Surrogate-model predictions

[ML-predicted HSE06] Ge (Fd-3m), cadmium migration by the vacancy mechanism, diamond-cubic, on Ge's site, paired with a vacancy of Ge, charge +2: migration barrier = 1.1 eV
[surrogate r2SCAN] SiC (P63mc), In migration by the interstitial mechanism, 4H, charge +3: long-range migration barrier = 2.35 eV
[ML-estimated r2SCAN] CaF2 (Fm-3m), migration of interstitial gallium, fluorite-type, charge +3: migration barrier = 1.93 eV
[estimated HSE06] HfO2, mobile interstitial Pd, q = +2, monoclinic: hopping barrier for long-range diffusion = 3.72 eV